A fitted model's guesses for known or invented materials (not first-principles results)

We ran ML-DFT (r2SCAN) on Bi$_2$Cu$_2$ZrO$_4$Se$_2$ (I4/mmm) and found that its 44 component of the elastic stiffness tensor in Voigt notation is 39.7 GPa.
We ran ML-DFT (r2SCAN) on TiIr$_2$ (I4/mcm) and found that its 44 component of the elastic stiffness tensor in Voigt notation is 173.6 GPa.
We ran ML-DFT (r2SCAN) on Ba$_3$Y$_3$Si$_{32}$Ir$_8$ (P$\bar{6}$2m) and found that its 44 component of the elastic stiffness tensor in Voigt notation is 62.5 GPa.
We ran ML-DFT (r2SCAN) on Ac$_2$Ga$_2$C (R$\bar{3}$m) and found that its 44 component of the elastic stiffness tensor in Voigt notation is 37.3 GPa.
When BiAuCl$_6$ (P$\bar{1}$) is calculated with ML-r²SCAN+rVV10, the 44 component of the elastic stiffness tensor in Voigt notation is 10.6 GPa.
We ran ML-r²SCAN+rVV10 on C$_{12}$H$_{10}$CoN$_4$O$_6$Cr$_2$ (P$\bar{1}$) and found that its 44 component of the elastic stiffness tensor in Voigt notation is 11.2 GPa.
When La2AuIn5 (Cmcm) is calculated with ML-DFT (r2SCAN), the 44 component of the elastic stiffness tensor in Voigt notation is 26.1 GPa.
We ran ML-DFT (r2SCAN) on MnCo$_2$As (Cmcm) and found that its 44 component of the elastic stiffness tensor in Voigt notation is 68.3 GPa.